Machine-learning estimates for real and hypothetical materials (not simulated directly)

Calculations on P42/mnm TiO2(110) on I4/mmm Sr3Ti2O7(001), fit 2 with ML-r2SCAN+rVV10 with HSE06 band edges yield a ΔE_v (TiO₂ relative to Sr₃Ti₂O₇) of -1.8 eV.
Calculations on R-3m KDyS2(10-11) on Pnma GeSe(100) with ML-r2SCAN+rVV10 with HSE06 band edges (remark: 4f levels left out) yield a ΔE_v (KDyS₂ relative to GeSe) of -1.3 eV.
With ML-r2SCAN+rVV10 with HSE06 band edges, we obtain for NaI(110) [Fm3̄m]/SrTiO₃(110) [Pm3̄m] a ΔE_v (NaI relative to SrTiO₃) of 0.9 eV.
With ML-r2SCAN+rVV10 with HSE06 band edges, we obtain for P-6m2 GaSe(0001) on Fd-3m Ge(111), fit 3 a ΔE_v (GaSe relative to Ge) of -0.9 eV.
Calculations on Cmcm MgTi2O5(110) on Pna21 ZnGeN2(010) with ML-r2SCAN+rVV10 with HSE06 band edges yield a ΔE_v (MgTi₂O₅ relative to ZnGeN₂) of -1.6 eV.
With ML-r2SCAN+rVV10 with HSE06 band edges, we obtain for FeSi(100) [P2₁3]/MgV₂O₆(001) [C2/m] a ΔE_v (FeSi relative to MgV₂O₆) of 2.6 eV.
With ML-r2SCAN+rVV10 with HSE06 band edges, we obtain for Ge₂Sb₂Te₅(0001) [P3̄m1]/CuGaSe₂(101) [I4̄2d] a ΔE_v (Ge₂Sb₂Te₅ relative to CuGaSe₂) of 0.5 eV.
With ML-r2SCAN+rVV10 with HSE06 band edges, we obtain for Fd-3m Ge(111) on P63/mmc WSe2(0001), fit 2 a ΔE_v (Ge relative to WSe₂) of 0.6 eV.